Formula & Method & Remark & Conduction band step from the first layer to the second layer [eV] \\
\hline
interface of In$_{0.125}$Al$_{0.875}$As$_{0.125}$Sb$_{0.875}$ with GaSb, pseudomorphic on GaSb(001) & ML-HSE06 + SOC & this method failed a lab check & -0.43 \\